Surrogate-model predictions (not simulated directly).

SrCa$_2$SnTe$_4$ in No. 8, temperature: 300 by ML-r2SCAN => direction-averaged phonon thermal conductivity of the isotopically pure crystal at room temperature from the Boltzmann transport equation with r2SCAN 1.55 W/m-K
Sr5As3F in I4/mcm, at 300 K by ML-r2SCAN+rVV10 => k$_L$ (no isotope scattering) 0.92 W/m-K
lithium nickel vanadate in No. 95, at T = 300 K by ML-r2SCAN+U => k$_L$ (no isotope scattering) 10.1 W/m-K
Mg$_2$Al$_2$O$_5$ in No. 2, temperature: 300 by ML-r2SCAN => direction-averaged phonon thermal conductivity of the isotopically pure crystal at room temperature from the Boltzmann transport equation with r2SCAN 15.1 W/m-K
LiCa$_2$AlAs$_2$Se in No. 10, at T = 300 K by ML-r2SCAN => k$_L$ (no isotope scattering) 4.9 W/m-K
ScRhTe in F-43m, temperature: 300 by ML-r2SCAN => direction-averaged phonon thermal conductivity of the isotopically pure crystal at room temperature from the Boltzmann transport equation with r2SCAN 14.0 W/m-K
BaMgPF in No. 129 by ML-r2SCAN => direction-averaged phonon thermal conductivity of the isotopically pure crystal at room temperature from the Boltzmann transport equation with r2SCAN 5.8 W/m-K
ReFe$_{15}$P$_{64}$ in No. 5, at T = 300 K by ML-r2SCAN+rVV10 => k$_L$ (no isotope scattering) 23.7 W/m-K